Within ML-r2SCAN+U, SnV<sub>7</sub>(BO<sub>3</sub>)<sub>8</sub> (R-3) is found to have a predicted band gap of 0.1 eV.

V<sub>Cs</sub> in CsRb<sub>2</sub>Ho(PO<sub>4</sub>)<sub>2</sub> (P-3m1) was studied in ML-DD-RSH-CAM (remark: further charges may be stable; 4f levels left out), where its transition level above valence band (0/-1) equals 2.4 eV.

Within an ML model of the study of adsorption in HSE06+D4 (starting from r2SCAN+rVV10's structures), the (101) surface of WGe2 (I4/mmm) is found to have an adsorption energy of CO by HSE06+D4 of -1.7 eV.

Within ML-r2SCAN with HSE06 band edges, Hf<sub>3</sub>Rh<sub>5</sub>/CdS(000-1) (remark: this method failed a lab check) is found to have an electron barrier of 0.3 eV.

Within ML-r2SCAN with HSE06's shift, amorphous niobium silicon oxide (Si/(Nb+Si) = 0.29) (remark: a learned potential made the glass; this method failed a lab check) is found to have a predicted Tauc gap of 4.3 eV.

Within ML-DFT (r2SCAN), a (11-20)-oriented SrAlAsS surface (R3m) is found to have an ionization energy of 4.3 eV.

amorphous TaYON (18.9 at.% Ta, 16.1 at.% Y, 52.7 at.% O and 12.4 at.% N) was studied in ML-DFT (r2SCAN) (remark: a learned potential made the glass), where its formation energy equals -2.8 eV/atom.

Within ML-DFT (r2SCAN), FePt<sub>5</sub>Bi (P4/mmm) is found to have a predicted band gap of 0.0 eV.

Within ML-DFT (r2SCAN), Ca<sub>3</sub>PdSn<sub>3</sub> (C2/m) is found to have a phonon-limited resistivity at 300 K of 41 μΩ cm.

Within ML-hybrid DFT (HSE06), ZrZn<sub>3</sub>Ni<sub>5</sub>O<sub>10</sub> (Pmna) is found to have an electronic permittivity of 4.5.

Within ML-r2SCAN with HSE06 band edges, O on Cl's site in LuBi2O4Cl (P4/mmm) (in the growth that favours it most) (remark: further charges may be stable) is found to have a formation energy with Fermi level in mid gap of 1.3 eV.

orthorhombic BaTiO<sub>3</sub>(100) covered by TbPO<sub>4</sub>(100), lattice match 2 was studied in ML-r2SCAN+rVV10 with HSE06 band edges (remark: 4f levels left out), where its valence offset (film less substrate) equals -0.9 eV.